# Properties predicted by machine learning for possibly hypothetical materials (not first-principles results)

ML-r²SCAN predicts that SrMgTa2P2O12 (C2/m) has a phonon cutoff frequency of 1199 1/cm.
ML-r2SCAN+U gives Ca3FeBiO6 (R-3c) a phonon cutoff frequency of 609 1/cm.
ML-r²SCAN gives B2 YAl a phonon cutoff frequency of 287 1/cm.
ML-r²SCAN gives Hf2ZrCr4O18 (R3m) a phonon cutoff frequency of 1083 1/cm.
ML-r2SCAN+U+rVV10 predicts that Zr2Ti3Cr10O40 (P-1) has a phonon cutoff frequency of 1116 1/cm.
ML-r2SCAN+U gives CdMoF6 (R-3) a phonon cutoff frequency of 660 1/cm.
ML-r²SCAN predicts that InSnAlS4 (Imma) has a phonon cutoff frequency of 411 1/cm.
ML-r²SCAN predicts that La6GaMo2AsCl6O16 (P63/m) has a phonon cutoff frequency of 902 1/cm.
ML-r2SCAN+rVV10 predicts that CsScTe2 (P6_3/mmc) has a phonon cutoff frequency of 247 1/cm.
ML-r²SCAN gives MgAl2S4 (Cccm) a phonon cutoff frequency of 551 1/cm.
ML-r2SCAN+rVV10 predicts that ordered Mg0.25Cd0.75Te (P-43m) has a phonon cutoff frequency of 263 1/cm.
ML-r2SCAN+U gives CrMnTiO6 (P3m1) a phonon cutoff frequency of 794 1/cm.
ML-r²SCAN gives SrGaAlS4 (P4/nbm) a phonon cutoff frequency of 508 1/cm.
ML-r2SCAN+rVV10 predicts that CdCN3H6Cl3 (C2/c) has a phonon cutoff frequency of 3621 1/cm.
ML-r²SCAN predicts that AgZrO(PO4) (C2/c) has a phonon cutoff frequency of 1132 1/cm.
ML-r²SCAN gives Nd3NiBS7 (P6_3) a phonon cutoff frequency of 743 1/cm.
ML-r²SCAN predicts that Pd(SO3)2 (P2_1/c) has a phonon cutoff frequency of 1103 1/cm.
ML-r2SCAN+rVV10 gives K2Hg5 (P2_12_12_1) a phonon cutoff frequency of 144 1/cm.
ML-r2SCAN+U predicts that SrSP2O7 (P2_1/c) has a phonon cutoff frequency of 1352 1/cm.
ML-r2SCAN+rVV10 gives Na3LaBr6 (P21/c) a phonon cutoff frequency of 212 1/cm.
ML-r²SCAN predicts that SmSbO4 (C2/c) has a phonon cutoff frequency of 754 1/cm.
ML-r2SCAN+U gives MnIn2F8 (C2/m) a phonon cutoff frequency of 606 1/cm.
ML-r²SCAN predicts that Sc2SnO5 (Pbam) has a phonon cutoff frequency of 761 1/cm.
ML-r²SCAN predicts that NdWN3 (R3c) has a phonon cutoff frequency of 964 1/cm.
ML-r²SCAN predicts that Cs16Ca8Cd7NiF48 (Fm-3m) has a phonon cutoff frequency of 476 1/cm.
ML-r2SCAN+U gives Na2MnAlF7 (Imma) a phonon cutoff frequency of 717 1/cm.
ML-r²SCAN gives SrGa2Sn5F22 (Fmmm) a phonon cutoff frequency of 653 1/cm.
ML-r2SCAN+rVV10 predicts that BiScTe3 (P2_1/m) has a phonon cutoff frequency of 249 1/cm.
ML-r2SCAN+U predicts that ZnCuFe4O8 (F-43m) has a phonon cutoff frequency of 642 1/cm.
ML-r²SCAN gives Ti2Ga3 (P4/m) a phonon cutoff frequency of 302 1/cm.
ML-r²SCAN gives Li3Ga2AlSe6 (I-4) a phonon cutoff frequency of 404 1/cm.
ML-r2SCAN+U predicts that BaMgCoF6 (P-31c) has a phonon cutoff frequency of 520 1/cm.